Values estimated by a neural network (not simulated directly)

Within ML-r²SCAN+rVV10, a (0001)-oriented Pb3Se2I2 surface (R-3m, No. 166) is found to have an ionization energy of 6.07 eV.

a (2-10)-oriented Nb2Mo2O11 surface (P-1, No. 2) was studied in ML-r²SCAN, where its ionization energy equals 8.00 eV.

Within ML-r²SCAN+rVV10, a (100)-oriented K9V3InAgTe14 surface (Pm-3m, No. 221) is found to have an ionization energy of 4.38 eV.

a (130)-oriented RbGdCdSe3 surface (Cmcm, No. 63) was studied in ML-r²SCAN, where its ionization energy equals 4.93 eV.

a (010)-oriented RbAg3Te2 surface (C2/m, No. 12) was studied in ML-r²SCAN+rVV10, where its ionization energy equals 4.48 eV.

Within ML-r²SCAN, a (20-1)-oriented LiAlPdSe2S2 surface (P21/m, No. 11) is found to have an ionization energy of 5.60 eV.

a (001)-oriented SrWSe4 surface (Pnma, No. 62) was studied in ML-r²SCAN+rVV10, where its ionization energy equals 5.97 eV.

The (110) surface of NaNiSmO4 (Pbcm) was studied in ML-r²SCAN (remark: 4f levels left out), where its ionization energy equals 5.20 eV.

a (01-1)-oriented Fr2CdS2 surface (P-1, No. 2) was studied in ML-r²SCAN+rVV10, where its ionization energy equals 3.49 eV.

Within ML-r²SCAN+rVV10, the (111) surface of CsZnInAs2 (I-4m2) is found to have an ionization energy of 3.56 eV.

a (0001)-oriented antimony selenobromide surface (R3m, No. 160) was studied in ML-r²SCAN+rVV10, where its ionization energy equals 5.99 eV.

a (010)-oriented La4B2O9 surface (Cmce, No. 64) was studied in ML-r²SCAN, where its ionization energy equals 5.32 eV.

a (11-20)-oriented K2Pt(SH)6 surface (P-3, No. 147) was studied in ML-r²SCAN, where its ionization energy equals 5.36 eV.

Within ML-r²SCAN, a (11-23)-oriented ZrThO4 surface (R-3m, No. 166) is found to have an ionization energy of 6.39 eV.

The (001) surface of Li2CdSnS4 (I-4) was studied in ML-r²SCAN, where its ionization energy equals 5.93 eV.

a (010)-oriented Cs2AgTaS4 surface (Fddd, No. 70) was studied in ML-r²SCAN, where its ionization energy equals 4.88 eV.